ML estimates

## glassy Al0.8La0.11Ta0.09O1.59
ML-r²SCAN with HSE06's shift results
remark: a learned potential made the glass; this method failed a lab check
predicted Tauc gap: 5.58 eV

## Ti6C3ON2 in C2/m, no. 12
ML-DFT (r2SCAN) results
plasma frequency: 4.72 eV